Estimates, from a fitted model

# ML-estimated volume per atom [Å³]; ML-estimated formation enthalpy [eV/atom]
Sr13Dy8Cd4Pt4O37 = 14.21, -2.76
rubidium niobium oxide (RbNb5O13) = 14.24, -2.82
rhenium bismuth telluride (Re2Bi4Te13) = 30.8, -0.09
RbPd2BO3F2 = 15.27, -1.82
Na2Yb2Gd2Si2S11 = 21.7, -1.76
Mn-V compound MnV2 = 12.95, -0.14
PbFBr0.7I0.3 = 23.7, -1.64
Rh3Cr2Br2 = 17.48, -0.49
hexagonal Ba-Sn-Au compound Ba5Sn16Au10 (P63/m, #176) = 26.0, -0.48
Dy2S2Te = 27.7, -2.11
Bi2Te2WO10 = 14.55, -1.48
LiHfCN = 10.55, -1.10
yttrium chromium tungsten oxide (Y2CrW3O12) = 12.14, -2.73
Mo2V2O9 = 13.08, -2.22
Nd2S3O9 = 14.23, -2.40
rhombohedral V6Te0.5PbS7.5 (R-3, #148) = 17.28, -1.04
Na2SrGeO4 = 14.10, -2.38
KYS2O8 = 13.39, -2.37
BaAlAsO5 = 14.52, -2.74
CrP2NO7 = 13.80, -2.01
neodymium vanadium oxide (NdV2O9) = 15.44, -2.29
potassium dysprosium chloride (KDyCl4) = 29.0, -2.50
lithium neodymium silicide (Li8Nd7Si10) = 19.59, -0.65
CsGaI4 = 45.8, -1.05
Cs2Al2Cu2Se5 = 27.9, -1.10
K16MgP2C5Cl2O9 = 22.5, -1.51
K2Ca2GeH10 = 12.99, -0.34
KNbAs2S7 = 24.3, -0.65
Cu3MgNb2O9 = 11.50, -2.10
Au2Se = 23.3, -0.01
triclinic rubidium barium nitride (Rb7Ba4N45) (P-1, #2) = 17.24, -0.02
Sr-Ga-Au compound SrGaAu = 24.4, -0.63